Estimated by a model fitted to DFT

Fm3̄m Co₂MnGe(111) on top of Fm3̄m Ir(111) by ML-r2SCAN+rVV10 => work of interfacial separation 4.92 J/m²
R3̄m Bi₄Se₃(0001) on top of Fm3̄m TiN(100) by ML-r2SCAN+rVV10 => work of interfacial separation 0.65 J/m²
I4̄2d CuAlSe₂(110) on top of R3̄m MgCN₂(011̄2) by ML-r2SCAN+rVV10 => work of interfacial separation 0.26 J/m²
Pm-3m TlBr(110) on Pnma SrZrO3(010) by ML-r2SCAN+rVV10 => work of interfacial separation 0.75 J/m²
R3̄m As(0001) on top of P6₃mc ZnO(101̄0) by ML-r2SCAN+rVV10 (remark: this method failed a lab check: work of separation) => work of interfacial separation 0.61 J/m²
interface between Rh(001) and Mo₂N(100) by ML-r2SCAN+rVV10 (remark: this method has passed no lab check, and failed one on pairs that react) => work of separation (WoS) 4.34 J/m²
Cmc2₁ WP₂(111) on top of R3̄m RbHoS₂(112̄0) by ML-r2SCAN+rVV10 (remark: this method failed a lab check: work of separation) => work of interfacial separation 1.07 J/m²
R32 Ni₃S₂(213̄1) on top of P6̄m2 WC(112̄0) by ML-r2SCAN+rVV10 => work of interfacial separation 2.51 J/m²
Pm3̄m YPt₃(110) on top of P2₁3 ZrOS(110) by ML-r2SCAN+rVV10 (remark: this method failed a lab check: work of separation) => work of interfacial separation 2.18 J/m²
P4/nmm PbBrF(001) on top of P4̄m2 HgCdTe₂(001) [zincblende (100)] by ML-r2SCAN+rVV10 => work of interfacial separation 0.19 J/m²
R3̄m Bi(011̄2) on top of P6₃/mcm Zr₅Al₃C(101̄1) by ML-r2SCAN+rVV10 => work of interfacial separation 2.11 J/m²
P63/mmc Ti2AlN(0001) on P63mc CdSe(0001)B by ML-r2SCAN+rVV10 (remark: this method failed a lab check: work of separation) => work of interfacial separation 3.25 J/m²
I4/mmm In(110) on top of P4₂/mnm MgSb₂O₆(100) by ML-r2SCAN+rVV10 (remark: this method failed a lab check: work of separation) => work of interfacial separation 1.25 J/m²
Pmmn CuTe(001) on top of P6₃/mmc GaS(0001) by ML-r2SCAN+rVV10 (remark: this method failed a lab check: work of separation) => work of interfacial separation 0.27 J/m²
P6₃/mmc PdTe(101̄0) on top of I4/mmm Bi₂O₂Se(103) by ML-r2SCAN+rVV10 (remark: this method failed a lab check: work of separation) => work of interfacial separation 0.42 J/m²
Fd-3m Ge(110) on Ia-3 Pr2O3(110) by ML-r2SCAN+rVV10 => work of interfacial separation 1.53 J/m²